{"compound": "GaSe monolayer in contact with VS₂", "method": "ML-r²SCAN+rVV10 with HSE06 band edges", "remark": "this method failed a lab check", "barrier height ΦBn [eV]": 2.08}
{"compound": "monolayer PtTe2 on Sc(0001)", "method": "ML-r²SCAN+rVV10 with HSE06 band edges", "remark": "this method failed a lab check", "barrier height ΦBn [eV]": 1.00}